Predictions of a model fitted to DFT for real and hypothetical materials

Task: estimate the ML-r²SCAN+rVV10 shifted to the HSE06 gap result for BaAlSbSe4 (P21/m).
Answer: zero-frequency electronic birefringence Δn(0) 0.175

Q: What does ML-r²SCAN give for Mg3La2 (R-3m)?
A: The vF,rms is 3.42 ×10⁵ m/s.